Output of a DFT surrogate (not calculations):

When Ag<sub>2</sub>CdGeTe<sub>2</sub>S<sub>2</sub> (C2) is calculated with ML-r2SCAN+rVV10 and r2SCAN, the elastic constant (C11) is 68 GPa.
When CuInPTe (Pc) is calculated with ML-r2SCAN, the elastic constant (C11) is 87 GPa.
We ran ML-r2SCAN+U on Sn<sub>7</sub>MnFe<sub>6</sub>F<sub>34</sub> (C2/m) and found that its elastic constant (C11) is 77 GPa.
We ran ML-r2SCAN on CaHfN2 (P63/mmc) and found that its elastic constant (C11) is 388 GPa.
We ran ML-r2SCAN on Hf<sub>6</sub>Ta<sub>3</sub>Mn<sub>2</sub>Si<sub>7</sub> (I4/mmm) and found that its elastic constant (C11) is 306 GPa.
When MgCoSi (P4/nmm) is calculated with ML-r2SCAN+rVV10, the elastic constant (C11) is 213 GPa.
When PdIr<sub>5</sub>S<sub>8</sub> (C2/m) is calculated with ML-r2SCAN, the elastic constant (C11) is 214 GPa.
We ran ML-r2SCAN on TmMo<sub>2</sub> (Cmcm) and found that its elastic constant (C11) is 213 GPa.
When YbCr<sub>2</sub>As<sub>2</sub> (F-43m) is calculated with ML-r2SCAN, the elastic constant (C11) is 109 GPa.
We ran ML-r2SCAN on Ba<sub>3</sub>CaAg<sub>2</sub>Pt (I-4) and found that its elastic constant (C11) is 36 GPa.
When Y<sub>5</sub>InB<sub>2</sub> (I4/mcm) is calculated with ML-r2SCAN, the elastic constant (C11) is 123 GPa.
We ran ML-r2SCAN on SrAsN (P4/mmm) and found that its elastic constant (C11) is 112 GPa.
We ran ML-r2SCAN on Ho<sub>5</sub>Ta<sub>4</sub>Si<sub>6</sub>Ge<sub>4</sub>Mo<sub>6</sub> (P1) and found that its elastic constant (C11) is 289 GPa.
We ran ML-r2SCAN on CeMgSb2P2W6 (P4/mmm) and found that its elastic constant (C11) is 286 GPa.
We ran ML-r2SCAN on Ra2GdNbO6 (Fm-3m) and found that its elastic constant (C11) is 264 GPa.
When Mn3F8 (Cc) is calculated with ML-r2SCAN+U+rVV10, the elastic constant (C11) is 53 GPa.